{"formula": "Fe0.8Ni0.08B0.12 glass", "xc": "ML-r²SCAN", "remark": "a learned potential made the glass", "formation energy [eV/atom]": 0.07}
{"formula": "amorphous Sb9Ag15Ge6Se70", "xc": "ML-r²SCAN+rVV10", "remark": "a learned potential made the glass", "formation energy [eV/atom]": -0.04}
{"formula": "amorphous Sn0.03Si0.23Sb0.26Se0.48", "xc": "ML-r²SCAN+rVV10", "remark": "a learned potential made the glass", "formation energy [eV/atom]": -0.20}
{"formula": "amorphous Ge17Sn11Te42Se30", "xc": "ML-r²SCAN+rVV10", "remark": "a learned potential made the glass", "formation energy [eV/atom]": -0.09}
{"formula": "Ti0.69Hf0.11B0.2 glass", "xc": "ML-r²SCAN", "remark": "a learned potential made the glass", "formation energy [eV/atom]": -0.12}
{"formula": "amorphous Nb69Ta18B13 oxide", "xc": "ML-r²SCAN+rVV10", "remark": "a learned potential made the glass", "formation energy [eV/atom]": -2.82}
{"formula": "amorphous silicon aluminum oxynitride (Al/(Si+Al) = 0.09, N/(N+O) = 0.62)", "xc": "ML-r²SCAN+rVV10", "remark": "a learned potential made the glass", "formation energy [eV/atom]": -1.71}
{"formula": "amorphous S45Si27Hf28 oxide", "xc": "ML-r²SCAN+rVV10", "remark": "a learned potential made the glass", "formation energy [eV/atom]": -2.66}
{"formula": "amorphous hafnium scandium aluminum indium oxynitride (Sc/(Hf+Sc+Al+In) = 0.19, Al/(Hf+Sc+Al+In) = 0.13, In/(Hf+Sc+Al+In) = 0.12, N/(N+O) = 0.22)", "xc": "ML-r²SCAN+rVV10", "remark": "a learned potential made the glass", "formation energy [eV/atom]": -3.03}
{"formula": "amorphous Hf0.63Sb0.3S0.07", "xc": "ML-r²SCAN+rVV10", "remark": "a learned potential made the glass", "formation energy [eV/atom]": -0.50}
{"formula": "amorphous Al0.74La0.19Y0.07O1.5", "xc": "ML-r²SCAN+rVV10", "remark": "a learned potential made the glass", "formation energy [eV/atom]": -3.39}
{"formula": "amorphous Ta39Si22Te28Se11", "xc": "ML-r²SCAN+rVV10", "remark": "a learned potential made the glass", "formation energy [eV/atom]": -0.30}
{"formula": "amorphous Hf62Si19La19 oxide", "xc": "ML-r²SCAN+rVV10", "remark": "a learned potential made the glass", "formation energy [eV/atom]": -3.61}
{"formula": "amorphous Si74P18B8 oxide", "xc": "ML-r²SCAN+rVV10", "remark": "a learned potential made the glass", "formation energy [eV/atom]": -2.79}
{"formula": "amorphous Zr0.69Al0.2Hf0.06Y0.05O1.88", "xc": "ML-r²SCAN+rVV10", "remark": "a learned potential made the glass", "formation energy [eV/atom]": -3.61}
{"formula": "amorphous In2O3-SrO-SiO2 (32.4 mol% SrO and 20.6 mol% SiO2, balance In2O3)", "xc": "ML-r²SCAN+rVV10", "remark": "a learned potential made the glass", "formation energy [eV/atom]": -2.26}
{"formula": "amorphous hafnium boron aluminum oxynitride (B/(Hf+B+Al) = 0.2, Al/(Hf+B+Al) = 0.19, N/(N+O) = 0.23)", "xc": "ML-r²SCAN+rVV10", "remark": "a learned potential made the glass", "formation energy [eV/atom]": -2.93}
{"formula": "amorphous Ta82Mo10Hf8 oxide", "xc": "ML-r²SCAN+rVV10", "remark": "a learned potential made the glass", "formation energy [eV/atom]": -3.01}
{"formula": "amorphous lanthanum zirconium oxynitride (Zr/(La+Zr) = 0.44, N/(N+O) = 0.17)", "xc": "ML-r²SCAN+rVV10", "remark": "a learned potential made the glass", "formation energy [eV/atom]": -3.33}
{"formula": "amorphous Si-Zr-Hf (10 at.% Zr and 10 at.% Hf, balance Si)", "xc": "ML-r²SCAN", "remark": "a learned potential made the glass", "formation energy [eV/atom]": 0.00}
{"formula": "amorphous K50Co38B12 oxide", "xc": "ML-r²SCAN+rVV10", "remark": "a learned potential made the glass", "formation energy [eV/atom]": -1.86}
{"formula": "Fe0.61W0.08P0.31 glass", "xc": "ML-r²SCAN", "remark": "a learned potential made the glass", "formation energy [eV/atom]": -0.13}
{"formula": "amorphous Ge0.65Hf0.35O2", "xc": "ML-r²SCAN+rVV10", "remark": "a learned potential made the glass", "formation energy [eV/atom]": -2.39}
{"formula": "amorphous Ta0.79Zr0.21O2.4", "xc": "ML-r²SCAN+rVV10", "remark": "a learned potential made the glass", "formation energy [eV/atom]": -3.15}
{"formula": "amorphous ZrO2-La2O3-SiO2-TiO2 (23.1 mol% SiO2, 15.6 mol% La2O3 and 15 mol% TiO2, balance ZrO2)", "xc": "ML-r²SCAN+rVV10", "remark": "a learned potential made the glass", "formation energy [eV/atom]": -3.54}
{"formula": "amorphous Al71Y23La6 oxide", "xc": "ML-r²SCAN+rVV10", "remark": "a learned potential made the glass", "formation energy [eV/atom]": -3.42}
{"formula": "Ni0.38Zr0.36Ir0.08B0.18 glass", "xc": "ML-r²SCAN", "remark": "a learned potential made the glass", "formation energy [eV/atom]": -0.43}
{"formula": "amorphous C-B-Si (13 at.% B and 4 at.% Si, balance C, 1.719 g/cm3)", "xc": "ML-r²SCAN+rVV10", "remark": "a learned potential made the glass", "formation energy [eV/atom]": 0.55}
{"formula": "amorphous Bi64Mg29Zn7 oxide", "xc": "ML-r²SCAN+rVV10", "remark": "a learned potential made the glass", "formation energy [eV/atom]": -1.68}
{"formula": "Fe0.6W0.02B0.38 glass", "xc": "ML-r²SCAN", "remark": "a learned potential made the glass", "formation energy [eV/atom]": -0.02}
{"formula": "amorphous tantalum lithium oxynitride (Li/(Ta+Li) = 0.4, N/(N+O) = 0.54)", "xc": "ML-r²SCAN+rVV10", "remark": "a learned potential made the glass", "formation energy [eV/atom]": -1.98}
{"formula": "amorphous Sb32Ge13Ti55", "xc": "ML-r²SCAN+rVV10", "remark": "a learned potential made the glass", "formation energy [eV/atom]": -0.34}